Predictions of a model fitted to DFT for known or invented materials (not calculations)

Calculations on CuPt (P4̄m2) with ML-r2SCAN+U+rVV10 yield an absolute spin polarisation at the Fermi level of 7.7 %. With ML-DFT (r2SCAN), we obtain for Cu₂BiZn₆ (C2/m) a 633 nm reflectance of 72.5 %. With ML-DFT (r2SCAN), we obtain for Li₁₀Zn₄O₉ (P4₂/nmc) an electron effective mass for density of states calculations of 0.51 mₑ. With ML-r2SCAN+rVV10 shifted to the HSE06 gap, we obtain for RbYTe₄ (P4/nbm) a direct absorption onset at α = 10 μm⁻¹ of 2.09 eV. Calculations on RbZnBS3 (P31m) with ML-r2SCAN+rVV10 yield an estimated Eg^dir of 2.99 eV. Calculations on InMg₂BiSb (P2₁/m) with ML-r2SCAN+rVV10 yield a density of states at the Fermi level with spin-orbit coupling of 0.224 per eV per atom. With ML-hybrid DFT (HSE06), we obtain for stibane (SbH₃) (Cmce) an optical polarizability of 6.35 Å³ per formula unit. With ML-r2SCAN+U, we obtain for a neutral O vacancy in B2Ni2O7 (Fd-3m) a change in total cell magnetization due to one vacancy of 0.040 μ_B. With ML-r2SCAN+U, we obtain for AgCo(MoO₄)₂ (P1̄) a Curie–Weiss θ of -11 K. Calculations on CsRb₃Ca₂Si₂F₁₆ (I4̄) with ML-DFT (r2SCAN) yield a vibrational Helmholtz free energy at 100 K of 49.9 meV atom⁻¹. Calculations on TaTi6 (R-3) with ML-DFT (r2SCAN) yield a mean atomic volume of 17.3 Å^3/atom. With ML-DFT (r2SCAN), we obtain for Ca₂Zn₄InSi₃ (P4̄m2) a ρλ of 25.9 ×10⁻¹⁶ Ω m².